Surrogate-model predictions for materials that may not exist.

We ran an ML model of a learned potential on SiAsTeS glass (atomic ratio Si:As:Te:S = 10:7:75:8) and found that its volumetric mass density is 5.08 g/cm^3.
When the (311) facet of Cs₂S₂O₃·H₂O [C2/m] is calculated with ML-r2SCAN, the surface formation energy is 0.18 J m-2.